1. NbTa3Li4O12 (R3, rhombohedral), substitutional Zn on the Li site: ML-r²SCAN with HSE06 band edges (remark: further charges may be stable) donor level (+1/0) above E_v 4.43 eV